ML estimates for known or invented materials (not calculations)

## Ca29La2O32 (I4/mmm)
ML-r²SCAN results
net moment: 0.00 μB/atom

## Mg2ZnS3 (P3)
ML-r2SCAN+rVV10 and r2SCAN results
largest shear d: 11 pC/N

## CaSnBiO3 (Pmma)
ML-r2SCAN+U results
Young's modulus: 52 GPa

## ordered K0.5Na1.5Zn3SnAs4 (P-3)
ML-r2SCAN+rVV10 results
density: 4.9 g/cm³